Estimates, from a fitted model

For each compound: ML-estimated volume per atom [Å³]; ML-estimated room-temperature thermal conductivity [W/(m K)]; ML-estimated formation enthalpy [eV/atom]; ML-estimated highest phonon frequency [THz]
SnH<sub>6</sub>Ag<sub>2</sub>Ge<sub>6</sub>N<sub>4</sub>, 15.10, 1.7, -0.04, 53.1
NH<sub>6</sub>GeBC<sub>2</sub>Cl<sub>2</sub>, 13.28, 1.5, -0.46, 88.4
Ag<sub>0.08</sub>Au<sub>0.92</sub>BrO<sub>2</sub>, 18.05, 2.5, -0.15, 21.2
CdMg(SHfN)4, 16.61, 3.8, -1.64, 17.8
Ga<sub>2</sub>Al<sub>10</sub>Ca<sub>3</sub>As<sub>14</sub>, 22.8, 3.3, -0.70, 12.0
MnCa<sub>6</sub>KCs<sub>2</sub>N<sub>6</sub>, 20.8, 1.7, -0.76, 19.4
Rb<sub>2</sub>CaSiO<sub>4</sub>, 16.89, 1.4, -2.82, 27.9
Pr2Zn5Ga, 20.0, 13, -0.47, 6.09